Estimates for ideal, clean interfaces

the MoSi2(001)/Sn(110) interface was studied in ML-predicted r2SCAN+rVV10, where its work of separation equals 1.64 J/m².